Estimates for ideal, clean interfaces

Q: What does estimated r2SCAN+rVV10 give for Pbam Y4C5(010) on an I4/mmm TiAl3(112) substrate?
A: The work of separation is 2.4 J/m².

Q: What does estimated r2SCAN+rVV10 give for the Pt(111)/LaGaO3(010) interface (remark: this method failed a lab check: a work of adhesion's change between two substrates)?
A: The work of separation is 2.03 J/m².

Q: What does estimated r2SCAN+rVV10 give for I4/mcm Ba3SiO5(112) on R3m GeTe(11-20)?
A: The work of separation is 0.42 J/m².

Q: What does estimated r2SCAN+rVV10 give for the Pd(111)/CoSi2(110) interface (remark: this method has passed no lab check, and failed one on pairs that react)?
A: The work of separation is 4.24 J/m².

Q: What does estimated r2SCAN+rVV10 give for Pm-3m Ti3InN(110) on Pnma LaYO3(100) (remark: this method failed a lab check: work of separation)?
A: The work of separation is 2.41 J/m².

Task: estimate the estimated r2SCAN+rVV10 result for C2/c LaNbO4(010) on a C2/c SrAl4O7(110) substrate.
Answer: work of separation 1.42 J/m²

Q: What does estimated r2SCAN+rVV10 give for P6/mmm TaB2(10-11) on P63/mmc NiAs(10-10)?
A: The work of separation is 1.79 J/m².

Task: estimate the estimated r2SCAN+rVV10 result for I-42m Cu2ZnSiTe4(001) on a P3121 Te(10-10) substrate.
Answer: work of separation 0.4 J/m²

Q: What does estimated r2SCAN+rVV10 give for the Al(001)/N-terminated Ti3AlN(111) interface (remark: this method has passed no lab check, and failed one on pairs that react)?
A: The work of separation is 2.4 J/m².

Task: estimate the estimated r2SCAN+rVV10 result for Pm-3m Ti3AlN(110) on Imm2 Cu2GeTe3(010).
Answer: work of separation 3.12 J/m²

Task: estimate the estimated r2SCAN+rVV10 result for F-43m InAs(110) on an I4/mmm Bi2O2Se(103) substrate.
Answer: work of separation 0.72 J/m²

Task: estimate the estimated r2SCAN+rVV10 result for I-42d AgAlS2(101) on Pbca PdSe2(001).
Answer: work of separation 0.38 J/m²

Task: estimate the estimated r2SCAN+rVV10 result for P63/mmc Ti(10-11) on a Fm-3m ThSe(100) substrate.
Answer: work of separation 2.17 J/m²

Q: What does estimated r2SCAN+rVV10 give for Pnma YScO3(110) on a P63mc GaN(0001)A substrate?
A: The work of separation is 1.88 J/m².

Q: What does estimated r2SCAN+rVV10 give for Im-3m Fe(110) on Cmc21 Sr2Nb2O7(010) (remark: this method failed a lab check: work of separation)?
A: The work of separation is 1.06 J/m².

Q: What does estimated r2SCAN+rVV10 give for I4/mcm V5Si3(100) on P6/mmm YSi2(11-20)?
A: The work of separation is 3.31 J/m².

Task: estimate the estimated r2SCAN+rVV10 result for I4/mmm SrGa4(112) on a Fm-3m Ni(110) substrate.
Answer: work of separation 3.2 J/m²

Q: What does estimated r2SCAN+rVV10 give for I4/mcm TiSb2(110) on I4/mmm SnF4(001) (remark: this method failed a lab check: work of separation)?
A: The work of separation is 1.34 J/m².

Q: What does estimated r2SCAN+rVV10 give for P-421m BaTe3(001) on a F-43m AlAs(100) substrate?
A: The work of separation is 1.78 J/m².

Q: What does estimated r2SCAN+rVV10 give for Fm-3m Ag(100) on a Fd-3m ZnFe2O4(100) substrate (remark: this method failed a lab check: work of separation)?
A: The work of separation is 1.45 J/m².

Q: What does estimated r2SCAN+rVV10 give for I4/mmm Gd2BiO2(001) on a R-3m PdCoO2(0001) substrate?
A: The work of separation is 5.49 J/m².

Task: estimate the estimated r2SCAN+rVV10 result for Pm-3m HoMg(100) on R-3m CuGaO2(01-12) (remark: this method failed a lab check: work of separation).
Answer: work of separation 2.67 J/m²

Q: What does estimated r2SCAN+rVV10 give for Fm-3m Rh(110) on Fm-3m ZrN(100)?
A: The work of separation is 3.48 J/m².

Q: What does estimated r2SCAN+rVV10 give for Pm-3m MgAu(111) on a P63/mmc PtSn(10-11) substrate?
A: The work of separation is 2.42 J/m².

Task: estimate the estimated r2SCAN+rVV10 result for Pmmn Cu3Sn(100) on an I4/mcm Mo5Si3(101) substrate.
Answer: work of separation 3.06 J/m²

Task: estimate the estimated r2SCAN+rVV10 result for P63/mmc Ru(0001) on an I-42m V3S(100) substrate.
Answer: work of separation 4.28 J/m²

Q: What does estimated r2SCAN+rVV10 give for P63/mmc Ti2GaN(0001) on a Pmmn Cu3Al(001) substrate?
A: The work of separation is 4.12 J/m².

Task: estimate the estimated r2SCAN+rVV10 result for Pd(111) on B-ended ScB2(11−21) (aluminium diboride structure) (remark: this method has passed no lab check, and failed one on pairs that react).
Answer: work of separation 4.6 J/m²

Task: estimate the estimated r2SCAN+rVV10 result for Im-3m K(100) on a Pnma LaGaO3(001) substrate (remark: this method failed a lab check: work of separation).
Answer: work of separation 0.54 J/m²

Q: What does estimated r2SCAN+rVV10 give for R3m CsGeI3(11-20) on a Fm-3m AgBr(100) substrate?
A: The work of separation is 0.3 J/m².

Q: What does estimated r2SCAN+rVV10 give for P-3m1 TiSe2(0001) on a Cmcm ZrTe5(010) substrate?
A: The work of separation is 0.22 J/m².

Q: What does estimated r2SCAN+rVV10 give for Pm-3m ScRh3(111) on a Fddd TiSi2(010) substrate?
A: The work of separation is 4.28 J/m².